Values estimated by a neural network for possibly hypothetical materials (not calculations):

formula; symmetry; theory; remark; result
tetragonal TiAl(110)/trigonal CaCd2P2(01-11) interface, fit 4; -; ML-r²SCAN+rVV10; this method failed a lab check; work of separation 1.47 J/m²
ZrTi2S6; P-1; ML-r²SCAN+rVV10, quasi-harmonic to first order; -; mean linear thermal expansion at 300 K by r2SCAN 15.2 10⁻⁶/K
Cu16Fe7ScGe8Se32; I-42m; ML-r²SCAN; -; shear modulus 26.1 GPa
Ba6Sr2Ru3TaO18; Cm; ML-HSE; -; estimated band gap 2.47 eV